RbAgSe4 [P212121, #19]; ML-DD-r²SCANH with spin-orbit coupling; estimated E_gap: 2.18 eV
LiTiRhO4 [P21/m, #11]; ML-evGW0; estimated E_gap: 2.89 eV